Within ML-r2SCAN meta-GGA, Mg8IrNi2 (Pm-3m) is found to have a sunlight absorbed by an opaque piece of 32.5 %.
Within ML-r²SCAN+rVV10, CaYSi2 (Amm2) is found to have a states at Fermi level of 0.485 per eV per atom.